A fitted model's guesses for known or invented materials (not simulated directly):

Q: What does ML-r2SCAN meta-GGA give for HfVW in Imma, #74?
A: The absorptive part of the interband relative permittivity at 1.5 eV is 31.

Q: What does ML-r2SCAN meta-GGA give for Li5PCl2 in R-3m (at 300 K)?
A: The frequency at which the normalised accumulated lattice thermal conductivity reaches 90% is 209 cm^-1.

Task: estimate the ML-r2SCAN+rVV10 and r2SCAN result for La3AuGeSe7 in P63.
Answer: energy harvesting figure of merit in the optimum orientation 2.2 GPa

Task: estimate the ML-r2SCAN+U result for SrBiAsO6 in P312 (at 300 K).
Answer: median heat-carrier MFP 34 nm